The numbers that follow are not calculations or measurements: all are machine-learned estimates of what the specified method would give. Some random noise has been added.

System: the nearest-neighbour configuration of the F interstitial and the Co_i defect in Ge (Fd-3m); functional: ML-estimated HSE06; pair stabilization energy (energy saved by combining two neutral defects into a neutral complex): 1.0 eV.
Here the interfacial segregation energy (energy at the preferred interface site, taking the semiconductor interior as zero) for interstitial Na at the interface of amorphous Ti0.8Si0.2O2 on SiGe(001) (remark: an idealized interface; a learned potential made the glass) is given by ML-estimated r2SCAN as -3.90 eV.
The value we adopt for the ML-estimated r2SCAN relaxed separation energy per unit area of Sn(100) bonded to TiSi2(001) (C49 structure) with a sheet density of 2.1e14 F atoms per cm² in between (remark: not checked against measurements) is 1.0 J/m2.
The neutral binding energy (referenced to the two isolated neutral defects, positive if pairing is favoured) obtained with ML-estimated HSE06 for an added vanadium atom on top of the layer immediately neighbouring an adsorbed Sc atom in monolayer MoS2 is 1.38 eV.
